Source of all values: a machine-learned model estimating the named method's output, not calculations or measurements. Some random noise has been added.

Based on ML-r2SCAN meta-GGA, the dopant segregation energy (best interface site relative to the semiconductor interior, negative if the interface is preferred) for the Ti_i defect placed at the VRh<sub>3</sub>-on-Si(111) interface (remark: an idealized interface) is estimated at about -2.90 eV.
System: substitutional Ga on the Si site where YAu meets Si(110) (remark: an idealized interface); functional: ML-r2SCAN meta-GGA; bulk-to-interface transfer energy (dopant energy at the best interface site minus that in the semiconductor): about -1.3 eV.
With the ML-r2SCAN meta-GGA functional, the dopant segregation energy for substitutional Be on the Ge site at the junction of Li and Ge(110) (remark: an idealized interface) works out to about -1.71 eV.
The short answer is that the ML-r2SCAN meta-GGA segregation energy (best interface site versus semiconductor bulk, negative values favour pile-up) for Sb at a site normally held by Si at an interface site in the TaC/Si(001) stack (remark: an idealized interface) is -0.46 eV.
Applied to NiSi on Ge(111) with an interstitial Cr atom at the interface (remark: an idealized interface), ML-r2SCAN meta-GGA gives the segregation energy (negative when the best interface site is more stable than a site inside the semiconductor) as -2.56 eV.
[ML-r2SCAN meta-GGA] The interfacial dopant segregation energy for Cl at an interstitial site at an interface site in the LaSi<sub>2</sub> (ThSi2 type)/SiGe(001) stack (remark: an idealized interface) is -3.2 eV.
The ML-r2SCAN meta-GGA result for the segregation energy (dopant energy at the best interface site minus that inside the semiconductor) of a substitutional B atom at the interface that Si(110) forms with NiGe (MnP type) (remark: an idealized interface) is -1.03 eV.
